Estimated by a model fitted to DFT

ML-r2SCAN+rVV10 run on Pm-3m TiRe(100) on F-43m CuI(100) (remark: this method failed a lab check: work of separation) finished: work of separation = 1.83 J/m²